Approximate values from a learned model (not calculations).

compound & symmetry & functional & splitting of the top two valence bands [eV] \\
\hline
ordered In$_{0.25}$Ga$_{0.75}$P & Cm, No. 8 & ML-r2SCAN meta-GGA & 0.002 \\
HfMg$_8$Sn$_3$S$_{16}$ (hafnium magnesium tin sulfide) & I$\bar{4}$2m, No. 121 & ML-r²SCAN+rVV10 & 0.003 \\
BiTiSbO$_6$ & P$\bar{3}$1c, No. 163 & ML-r2SCAN meta-GGA & 1.093 \\
CsY(CO3)2 & C2/c & ML-r2SCAN meta-GGA & 0.029 \\
Si$_6$H$_4$BrHgSeO$_2$ & Pm, No. 6 & ML-r²SCAN+rVV10 & 0.146 \\
SbH12AuCO3 & P4/nmm & ML-r²SCAN+rVV10 & 0.031 \\
C9H10ClCuNO3P & P-1 & ML-r²SCAN+rVV10 & 0.027 \\
Ga$_2$C$_3$N$_3$H$_3$I$_2$ & Cmc2$_1$, No. 36 & ML-r2SCAN meta-GGA & 0.006 \\
TlRb$_2$CuO$_2$ (thallium rubidium copper oxide) & I4/mmm, No. 139 & ML-r²SCAN+rVV10 & 0.271 \\
SrGa$_2$B$_{28}$ (strontium gallium boride) & P1, No. 1 & ML-r2SCAN meta-GGA & 0.196 \\
Na$_6$MgF$_8$ (sodium magnesium fluoride) & Fm$\bar{3}$m, No. 225 & ML-r2SCAN meta-GGA & 0.000 \\
RbLi2AlF6 & R-3 & ML-r2SCAN meta-GGA & 0.000 \\
Rb$_3$AgTe$_2$ (rubidium silver telluride) & R$\bar{3}$c, No. 167 & ML-r²SCAN+rVV10 & 0.000 \\
MoSi2-type OsAl$_2$ & - & ML-r²SCAN+rVV10 & 1.006 \\
Lu5P2O10Cl & C2/m & ML-r2SCAN meta-GGA & 0.413 \\
ZnSiAs$_2$ & P2$_1$, No. 4 & ML-r2SCAN meta-GGA & 0.041 \\